At the ML-r2SCAN level, MgCH2 (space group R-3m) shows a shear modulus of 32.3 GPa.
According to ML-r2SCAN, tetragonal Be₁₆Co₁₅SnGe₁₆ (space group I4̄2m) has a shear modulus of 86 GPa.
At the ML-r²SCAN+rVV10 level, monoclinic LiSr₃AlSb₂Se₂ (space group P2/m) shows a shear modulus of 28.7 GPa.
At the ML-r2SCAN level, orthorhombic HfMnSi₆OsRh₂ (space group Amm2) shows a shear modulus of 98 GPa.
At the ML-r2SCAN level, Cu5Zn3 (space group P4/mmm) shows a shear modulus of 39.4 GPa.
At the ML-r²SCAN+rVV10 level, tetragonal NbTlRhF₁₀ (space group P4₂/m) shows a shear modulus of 14.0 GPa.
At the ML-r2SCAN level, tetragonal AgTaSe₃ (space group P4₂/mnm) shows a shear modulus of 15.0 GPa.
At the ML-r2SCAN level, C15 NpNi₂ shows a shear modulus of 57 GPa.
At the ML-r²SCAN+U level, monoclinic ZnV₂O₆ (zinc metavanadate) (space group C2/m) shows a shear modulus of 41.3 GPa.
At the ML-r2SCAN level, orthorhombic YIn₂Ga (space group Amm2) shows a shear modulus of 34.5 GPa.
According to ML-r2SCAN, orthorhombic Ba₃PN₆ (space group Cmc2₁) has a shear modulus of 21.2 GPa.
At the ML-r²SCAN+rVV10 level, triclinic N₂P₃In (space group P1) shows a shear modulus of 31.9 GPa.
According to ML-r2SCAN, Y6UN8 (space group Fm-3m) has a shear modulus of 99 GPa.
According to ML-r2SCAN, cubic SiGe₃PdRu₃ (space group F4̄3m) has a shear modulus of 56 GPa.
At the ML-r²SCAN+rVV10 level, orthorhombic C₁₈H₁₀N₂SSe (space group Pmn2₁) shows a shear modulus of 5.2 GPa.
At the ML-r²SCAN+rVV10 level, monoclinic BaCuC (space group C2/c) shows a shear modulus of 17.3 GPa.
According to ML-r2SCAN, Ti8MoC6Ge2 (space group Cm) has a shear modulus of 134 GPa.
At the ML-r2SCAN level, MnCuZn2 (space group Fm-3m) shows a shear modulus of 40.8 GPa.
At the ML-r²SCAN+rVV10 level, monoclinic SiNb₂Te₄ (space group P2/m) shows a shear modulus of 25.7 GPa.
According to ML-r2SCAN, orthorhombic Li₉Ti₁₄Si₁₁Ge₃ (space group Pmmm) has a shear modulus of 72 GPa.
At the ML-r2SCAN level, triclinic Bi₂B₈O₁₅ (bismuth octaborate) (space group P1̄) shows a shear modulus of 23.8 GPa.
At the ML-r2SCAN level, monoclinic Sn₄GeMgSe₂ (space group P2/m) shows a shear modulus of 27.4 GPa.
At the ML-PBEsol level, rhombohedral Ir₃Te₈ (space group R3̄) shows a shear modulus of 58 GPa.
At the ML-r2SCAN level, MnIrCl6 (space group R-3) shows a shear modulus of 13.2 GPa.
At the ML-r²SCAN+rVV10 level, MnZn10Ge2Te13 (space group Cc) shows a shear modulus of 20.1 GPa.
At the ML-r²SCAN+rVV10 level, rhombohedral Sr₃Te₂ (space group R3̄m) shows a shear modulus of 12.0 GPa.
According to ML-PBEsol, Ca6Ag2N (space group P21/c) has a shear modulus of 13.9 GPa.
At the ML-r²SCAN+U level, tetragonal SnInVO₄ (space group P4₁22) shows a shear modulus of 44.7 GPa.
According to ML-r2SCAN, Ba5Ta4O15 (space group P-3m1) has a shear modulus of 67 GPa.
At the ML-r2SCAN level, orthorhombic LaY₂GeH₅ (space group Pmmm) shows a shear modulus of 49 GPa.
According to ML-r2SCAN, triclinic Cu₂ZrO₃ (space group P1̄) has a shear modulus of 26.5 GPa.
According to ML-r2SCAN, hexagonal Hf₂Pd₇Pt₆ (space group P6₃/mcm) has a shear modulus of 71 GPa.